Estimates, from a fitted model

Columns: ML-estimated heat of formation [eV/atom]; ML-estimated modulus of elasticity [GPa]
Zn2Cu2SnSe3O12: -1.22 72
YRh3: -0.52 171
H2CO3: -1.22 21.2
BiCl5: -0.67 14.9
Mo0.7Se1.3: -0.80 81
NiBiS2I: -0.42 52
Na4Sm2Ir2O9: -2.12 109
GdTiPt3: -1.05 183
RbYO2 (space group R-3m): -3.04 135
BaAl2Sb2O7: -2.62 65
Li10Yb2Sb2SO12: -2.37 99
K2Cu3HgI10: -0.64 17.3
Cs5W3B3O16: -2.42 56
Tl2SnTe3: -0.29 27.9
BiSbI8: -0.29 15.6
CO5: -0.15 15.8
Ba2Ru3H9: -0.39 86
RbBaPO4: -3.00 63
Pr2ClCS3: -1.78 64
Mg0.6Cu0.4SiO3: -2.81 162
Ni0.8Rh7Pt0.2 (space group Fm-3m): 0.00 328
Ag12Sb4S13: -0.21 17.7
Sn7O3 (space group No. 229): -0.73 47.6
BrO: -0.07 14.8
PtCr2S4: -0.76 116
FeSb2Eu (space group P4/nmm): -0.63 79
Cs6CuPd3Br20: -1.09 14.2
Lu3Pb: -0.47 77
HgBBr5: -0.60 14.8
NiZnF4: -2.43 107
Ca3RuO5: -2.62 128
BaSi2GeO7: -2.94 151